Estimated by a model fitted to DFT

- bismuth oxybromide (001) covered by platinum manganese (001): ML-r²SCAN+rVV10 (remark: this method failed a lab check: work of separation) ideal work of separation 0.7 J/m2
- Pnma Cd2GeAs4(001) on Fd-3m Ca2Ta2O7(100): ML-r²SCAN+rVV10 ideal work of separation 0.8 J/m2